Calculated results with some random noise added

V_O–C_Al in alpha-alumina was studied in approximate HSE (remark: C_Al–v_O(-2) can rearrange into a lower defect; C_Al–v_O can rearrange into a lower defect; the host may rearrange around C_Al(-2)), where its complex binding energy (C_Al (q = -2) + V_O (q = 0) -> (C_Al–V_O) (q = -2), energy released on pairing) equals 2.17 eV.

H_i–Cl_C in 4H-silicon carbide (P6_3mc) was studied in approximate HSE, where its complex binding energy (Cl_C (q = +2) + H_i (q = -1) -> (Cl_C–H_i) (q = +1), energy released on pairing) equals 1.61 eV.

Within approximate HSE, Zn_Si–B_Si in silicon-I is found to have a transition level ε(0/-) measured from the VBM of 0.33 eV.

Migration of the C interstitial in wurtzite aluminum nitride (q=+2) was studied in approximate r²SCAN, where its E_mig within the (0 0 1) plane equals 1.57 eV.

Within approximate HSE, Y_Zr–La_Zr in HZO (Pc) (ordered alloy structure) is found to have a complex binding energy (La_Zr (q = -1) + Y_Zr (q = -1) -> (La_Zr–Y_Zr) (q = -2), energy released on pairing) of 0.15 eV.

Within approximate HSE, V_In–S_P in ZB indium phosphide (remark: S_P–v_In can rearrange into a lower defect; v_In can rearrange into a lower defect) is found to have a complex binding energy (S_P (q = +1) + V_In (q = -1) -> (S_P–V_In) (q = 0), energy released on pairing) of 0.62 eV.

Within approximate HSE, Li on Zn's site next to S on O's site in wurtzite ZnO (P63mc) (remark: Li_Zn–S_O(+3) has rearranged away from the named sites; Li_Zn–S_O(+3) may not be converged) is found to have a transition level ε(3+/+) measured from the VBM of 0.35 eV.

Within approximate r²SCAN, migration of the K interstitial in monoclinic hafnium oxide (q=+1) is found to have a migration barrier Em in the [0 1 0] direction of 2.11 eV.

Within approximate HSE, V_O–Ga_Zr in m-zirconia is found to have a complex binding energy (Ga_Zr (q = -1) + V_O (q = -1) -> (Ga_Zr–V_O) (q = -2), energy released on pairing) of 1 eV.

Within approximate HSE, N_O–Li_Ga in β-gallium oxide (remark: Li_Ga–N_O(+5) has rearranged away from the named sites; the host may rearrange around Li_Ga–N_O(+5); Li_Ga–N_O(+5) may not be converged) is found to have a complex binding energy (Li_Ga (q = +1) + N_O (q = +4) -> (Li_Ga–N_O) (q = +5), energy released on pairing) of 4.05 eV.

V_Se–V_Se in 2H-tungsten diselenide (P6_3/mmc) was studied in approximate HSE, where its transition level ε(0/-) measured down from the CBM equals 0.22 eV.

Sc on Ga's site next to a vacancy of Ga in wurtzite GaN (P63mc) was studied in approximate HSE (remark: Sc_Ga–v_Ga can rearrange into a lower defect), where its transition level ε(2-/3-) measured from the VBM equals 2.35 eV.

A vacancy of Ga next to interstitial H in InGaZnO4 (P2/m) (an ordered alloy) was studied in approximate HSE (remark: the host may rearrange around v_Ga–H_i(+1)), where its transition level ε(+/2-) measured from the VBM equals 1.35 eV.

Zr_Y–Ge_Y in cubic yttrium oxide was studied in approximate HSE, where its complex binding energy (neutral defects, energy released on pairing) equals 2.87 eV.

Within approximate HSE, V_S–V_S in 2H-molybdenum disulfide (P6_3/mmc) is found to have a complex binding energy (EF at midgap, energy released on pairing) of -0.06 eV.

Within approximate r²SCAN, migration of the Ge interstitial in zinc blende ZnS (q=+2) (remark: The lowest form's or the saddle's largest moves, in the smaller cell and then in HSE06, add up to over 0.8 Å, so HSE06's value is less sure) is found to have an E_mig for 3D diffusion of 0.11 eV.